formula; symmetry; theory; c-axis hole effective mass [m0]
TlNbCl6; C2/c; ML-r2SCAN+rVV10; 2.29